Estimated by a model fitted to DFT

- monoclinic ZrO2, complex formed by boron at the zirconium position and lithium at the zirconium position (B_{Zr}–Li_{Zr}): ML-predicted HSE06 hybrid DFT (remark: shallow levels aren't counted) charge-state transition level (−2/−1) referenced to the VBM 1.4 eV
- β-Ga2O3, complex formed by carbon at the gallium position and a missing gallium atom (C_{Ga}–v_{Ga}): ML-predicted HSE06 hybrid DFT pairing energy for E_F at midgap (> 0 is attractive) 1.98 eV
- α-Al2O3 in R-3c, Fe on Al's site next to Y on Al's site: surrogate HSE06 hybrid DFT pairing energy for Fe_{Al}^{+1} + Y_{Al}^{0} → (Fe_{Al}-Y_{Al})^{+1} (> 0 is attractive) 0.34 eV
- low quartz (SiO2), complex formed by fluorine at an interstitial site and lithium at an interstitial site (F_{i}–Li_{i}): ML-HSE06 hybrid DFT pairing energy for F_{i}^{0} + Li_{i}^{+1} → (F_{i}-Li_{i})^{+1} (> 0 is attractive) 0.21 eV
- hexagonal La2O3 in No. 164, complex formed by fluorine at the oxygen position and sodium at the lanthanum position (F_{O}–Na_{La}): ML-HSE06 hybrid DFT pairing energy for F_{O}^{-1} + Na_{La}^{-2} → (F_{O}-Na_{La})^{-3} (> 0 is attractive) 0.16 eV
- 4H-SiC, complex formed by chromium at the carbon position and manganese at an interstitial site (Cr_{C}–Mn_{i}): ML-estimated HSE06 hybrid DFT pairing energy for Cr_{C}^{0} + Mn_{i}^{+1} → (Cr_{C}-Mn_{i})^{+1} (> 0 is attractive) 1.12 eV
- h-BN in P63/mmc, As on N's site next to C on B's site: ML-predicted HSE06 hybrid DFT pairing energy for As_{N}^{0} + C_{B}^{0} → (As_{N}-C_{B})^{0} (> 0 is attractive) 1.47 eV
- diamond-cubic Ge in No. 227, complex formed by a monovacancy and nickel at an interstitial site (v_{Ge}–Ni_{i}): estimated HSE06 hybrid DFT (remark: shallow levels aren't counted) charge-state transition level (−2/−1) referenced to the VBM 0.36 eV